Values estimated by a neural network for materials that may not exist (not calculations)

We ran ML-r2SCAN meta-GGA on Ca3(BO3)2 (R-3c) and found that its bulk elastic modulus is 96 GPa.
When PbZrxSn1−xO3 (x = 0.25)/AgSbO3 on a (001) LaAl0.75Sc0.25O3 substrate is calculated with an ML model of a dielectric-dependent hybrid+SOC (remark: this method failed a lab check), the ΔEc (second layer relative to the first layer) is -2.33 eV.
When PbZrxGe1−xO3 (x = 0.75)/K0.5Na0.5Ta0.25Nb0.75O3 on a (001) Sr0.5Ca0.5SnO3 substrate is calculated with an ML model of a dielectric-dependent hybrid+SOC (remark: this method failed a lab check), the ΔEv (first layer relative to the second layer) is 0.79 eV.
When NbAs4Se8F (P4mm) is calculated with ML-HSE06 hybrid DFT, the high-frequency dielectric constant is 9.7.
When amorphous Sn77Ge12W11 oxide is calculated with ML-r2SCAN+rVV10 (remark: a learned potential made the glass), the material density is 6.31 g/cm^3.
We ran ML-HSE06 hybrid DFT on Sr3B2Ge3O12 (Ia-3d) and found that its ΔEf is -2.38 eV atom⁻¹.
We ran ML-r2SCAN+rVV10 on ML HfS2 supported on Cd(0001) and found that its work of adhesion W_adh for rigid separation is 0.52 J/m².
We ran ML-r2SCAN+rVV10 on MoN(0001) covered by Ce(111) (remark: this method failed a lab check) and found that its reversible work per unit area to separate the interface into two free surfaces is 4.38 J/m².
When Ru dissolved in Au at 850 K is calculated with ML-r2SCAN meta-GGA, the Gibbs energy of GB segregation is -0.11 eV.
When a (001) slab of Sc3PdC4 (scandium palladium carbide) (Immm) is calculated with an ML model of the study of adsorption in HSE06+D4 (starting from r2SCAN+rVV10's structures), the HSE06+D4 adsorption energy of hydrogen is -0.60 eV.
When a-Ge13Sb11Se68S8 is calculated with an ML model of a learned potential, the mass density ρm is 4.22 g/cm^3.
We ran ML-r2SCAN meta-GGA on intermetallic ZrW (100) (Pm-3m) and found that its vacuum work function is 3.51 eV.
When the (110) surface of Y4MnAl2Co4 (F-43m) is calculated with ML-r2SCAN meta-GGA, the vacuum work function is 3.22 eV.
We ran ML-r2SCAN+rVV10 on amorphous 17La2O3·31.6HfO2·30.4ZrO2·21.1TiO2 (remark: a learned potential made the glass) and found that its material density is 6.51 g/cm^3.
We ran ML-r2SCAN meta-GGA on VNi2 on AlN(000-1) and found that its specific interface energy γi is 2.68 J/m².
We ran ML-r2SCAN+rVV10 with HSE06 band edges on tetragonal SrS2(100)/zircon-type CaCrO4(101) and found that its ΔEv (film relative to the substrate) is 3.42 eV.